Output of a DFT surrogate for possibly hypothetical materials (not calculations).

amorphous Fe78In22 oxide by ML-r2SCAN with HSE06's shift (remark: a learned potential made the glass; this method failed a lab check) => estimated optical band gap Eg from the Tauc plot 3.51 eV
amorphous silicon tantalum aluminum oxide (Ta/(Si+Ta+Al) = 0.38, Al/(Si+Ta+Al) = 0.14) by ML-r2SCAN with HSE06's shift (remark: a learned potential made the glass; this method failed a lab check) => estimated optical band gap Eg from the Tauc plot 5.09 eV
amorphous SiCaON (34.2 at.% Si, 9.1 at.% Ca, 15.3 at.% O and 41.4 at.% N) by ML-r2SCAN with HSE06's shift (remark: a learned potential made the glass; this method failed a lab check) => estimated optical band gap Eg from the Tauc plot 4.74 eV
amorphous hafnium lanthanum barium aluminum oxide (La/(Hf+La+Ba+Al) = 0.18, Ba/(Hf+La+Ba+Al) = 0.05, Al/(Hf+La+Ba+Al) = 0.05) by ML-r2SCAN with HSE06's shift (remark: a learned potential made the glass; this method failed a lab check) => estimated optical band gap Eg from the Tauc plot 5.54 eV